Surrogate-model predictions for possibly hypothetical materials (not first-principles results)

interface between Mo(110) and Pb-terminated tetragonal perovskite-structured PbTiO$_{3}$(100) by ML-r2SCAN+rVV10 with HSE06 band edges -> E$_{c}$ − E$_{F}$ at the interface 0.69 eV
TiAl(101) on LaInO3(100) (orthorhombic perovskite structure) by ML-r2SCAN+rVV10 with HSE06 band edges -> E$_{c}$ − E$_{F}$ at the interface 0.66 eV
Ni(001) on CaTiO3(100) (orthorhombic perovskite structure) by ML-r2SCAN+rVV10 with HSE06 band edges -> E$_{c}$ − E$_{F}$ at the interface 0.25 eV
interface between Sb(0001) and rock salt-structured NaF(110) by ML-r2SCAN+rVV10 with HSE06 band edges -> E$_{c}$ − E$_{F}$ at the interface 4.53 eV
interface between Rh(001) and orthorhombic perovskite-structured CaZrO$_{3}$(001) by ML-r2SCAN+rVV10 with HSE06 band edges -> E$_{c}$ − E$_{F}$ at the interface 2.27 eV
interface between Sc(0001) and orthorhombic perovskite-structured LaScO$_{3}$(010) by ML-r2SCAN+rVV10 with HSE06 band edges -> E$_{c}$ − E$_{F}$ at the interface 1.55 eV
interface between Sc(0001) and wolframite-structured InTaO$_{4}$(010) by ML-r2SCAN+rVV10 with HSE06 band edges -> E$_{c}$ − E$_{F}$ at the interface 1.04 eV
interface between Pb(001) and calcite-structured MgCO$_{3}$(10−14) by ML-r2SCAN+rVV10 with HSE06 band edges -> E$_{c}$ − E$_{F}$ at the interface 2.44 eV
Mo(110) on ZnTiO3(10−14) (ilmenite structure) by ML-r2SCAN+rVV10 with HSE06 band edges -> E$_{c}$ − E$_{F}$ at the interface 1.12 eV
Mg(0001) on GeO2(100) (rutile structure) by ML-r2SCAN+rVV10 with HSE06 band edges -> E$_{c}$ − E$_{F}$ at the interface -0.15 eV
TiAl(101) on SiC(10−10) (4H structure) by ML-r2SCAN+rVV10 with HSE06 band edges -> E$_{c}$ − E$_{F}$ at the interface 1.42 eV
interface between Li(110) and β-YF3-structured YF$_{3}$(111) by ML-r2SCAN+rVV10 with HSE06 band edges -> E$_{c}$ − E$_{F}$ at the interface 2.31 eV
interface between Ni(111) and sinoite-structured Si$_{2}$N$_{2}$O(110) by ML-r2SCAN+rVV10 with HSE06 band edges -> E$_{c}$ − E$_{F}$ at the interface 4.26 eV
interface between Rh(001) and rock salt-structured KCl(110) by ML-r2SCAN+rVV10 with HSE06 band edges -> E$_{c}$ − E$_{F}$ at the interface 2.57 eV
interface between Pd(001) and HfO$_{2}$(001) (baddeleyite type) by ML-r2SCAN+rVV10 with HSE06 band edges -> E$_{c}$ − E$_{F}$ at the interface 2.27 eV
Pt(001) on BaO-ended BaZrO3(001) (cubic perovskite structure) by ML-r2SCAN+rVV10 with HSE06 band edges -> E$_{c}$ − E$_{F}$ at the interface 2.09 eV
interface between Bi(0001) and thortveitite-structured Sc$_{2}$Si$_{2}$O$_{7}$(110) by ML-r2SCAN+rVV10 with HSE06 band edges -> E$_{c}$ − E$_{F}$ at the interface 2.08 eV
Ir(111) on BeO(11−20) (wurtzite structure) by ML-r2SCAN+rVV10 with HSE06 band edges -> E$_{c}$ − E$_{F}$ at the interface 5.76 eV
TiAl(101) on BaO(001) (rock salt structure) by ML-r2SCAN+rVV10 with HSE06 band edges -> E$_{c}$ − E$_{F}$ at the interface 0.10 eV
interface between Au(111) and lithiophosphate-structured Li$_{3}$PO$_{4}$(010) by ML-r2SCAN+rVV10 with HSE06 band edges -> E$_{c}$ − E$_{F}$ at the interface 5.16 eV
interface between Cd(0001) and TiO2-terminated cubic perovskite-structured BaTiO$_{3}$(001) by ML-r2SCAN+rVV10 with HSE06 band edges -> E$_{c}$ − E$_{F}$ at the interface -0.05 eV
interface between CuZn(110) and antifluorite-structured Li$_{2}$O(111) by ML-r2SCAN+rVV10 with HSE06 band edges -> E$_{c}$ − E$_{F}$ at the interface 5.25 eV
interface between Hf(0001) and K2NiF4-structured Sr$_{2}$TiO$_{4}$(001) by ML-r2SCAN+rVV10 with HSE06 band edges -> E$_{c}$ − E$_{F}$ at the interface -0.28 eV
interface between W(110) and orthorhombic perovskite-structured CaZrO$_{3}$(001) by ML-r2SCAN+rVV10 with HSE06 band edges -> E$_{c}$ − E$_{F}$ at the interface 1.39 eV
Sn(100) on Y2Si2O7(110) (thortveitite structure) by ML-r2SCAN+rVV10 with HSE06 band edges -> E$_{c}$ − E$_{F}$ at the interface 2.50 eV
interface between NiAl(110) and rock salt-structured NaCl(110) by ML-r2SCAN+rVV10 with HSE06 band edges -> E$_{c}$ − E$_{F}$ at the interface 3.05 eV
interface between Rh(111) and SnO2-terminated cubic perovskite-structured BaSnO$_{3}$(001) by ML-r2SCAN+rVV10 with HSE06 band edges -> E$_{c}$ − E$_{F}$ at the interface 0.33 eV
interface between Cr(110) and rock salt-structured KCl(110) by ML-r2SCAN+rVV10 with HSE06 band edges -> E$_{c}$ − E$_{F}$ at the interface 1.65 eV
interface between Fe(110) and litharge-structured SnO(001) by ML-r2SCAN+rVV10 with HSE06 band edges -> E$_{c}$ − E$_{F}$ at the interface -0.24 eV
Ir(111) on SrO-ended SrTiO3(001) (cubic perovskite structure) by ML-r2SCAN+rVV10 with HSE06 band edges -> E$_{c}$ − E$_{F}$ at the interface 1.84 eV
interface between Os(0001) and ZrO$_{2}$(−111) (baddeleyite type) by ML-r2SCAN+rVV10 with HSE06 band edges -> E$_{c}$ − E$_{F}$ at the interface 1.95 eV
interface between Bi(0001) and fluorite-structured BaF$_{2}$(111) by ML-r2SCAN+rVV10 with HSE06 band edges -> E$_{c}$ − E$_{F}$ at the interface 3.86 eV